Estimated by a model fitted to DFT

R-3m CsICl2(10-11) on P4/nmm TmOI(001) was studied in ML-predicted r2SCAN+rVV10, where its work per unit area to separate the interface into two free surfaces equals 0.15 J m-2. Within ML-predicted r2SCAN+rVV10, Mg(10-11) (P6<sub>3</sub>/mmc) on SrV<sub>2</sub>O<sub>6</sub>(001) (Pnma) (remark: this method failed a lab check: work of separation) is found to have a work per unit area to separate the interface into two free surfaces of 1.59 J m-2. K(110) on SnO2(100) (rutile structure) was studied in ML-predicted r2SCAN+rVV10 (remark: this method failed a lab check: a work of adhesion's change between two substrates), where its reversible work per unit area to separate the interface into two free surfaces equals 1.44 J m-2. P63/mmc Tl(10-10) on Fm-3m Ni(111) was studied in ML-predicted r2SCAN+rVV10, where its work per unit area to separate the interface into two free surfaces equals 2.25 J m-2. Fd-3m ZnAl2O4(110) on R32 Ga7Te10(01-12) was studied in ML-predicted r2SCAN+rVV10, where its work per unit area to separate the interface into two free surfaces equals 0.9 J m-2. Mg<sub>2</sub>Si(111) (Fm-3m) on SrIn<sub>2</sub>O<sub>4</sub>(100) (Pnma) was studied in ML-predicted r2SCAN+rVV10, where its work per unit area to separate the interface into two free surfaces equals 1.99 J m-2. Pm-3m BaNbO3(110) on I41/amd Sn(110) was studied in ML-predicted r2SCAN+rVV10, where its work per unit area to separate the interface into two free surfaces equals 1 J m-2. 4H SiC(11-20) on Pna21 ZnSiN2(010) was studied in ML-predicted r2SCAN+rVV10, where its work per unit area to separate the interface into two free surfaces equals 4.72 J m-2.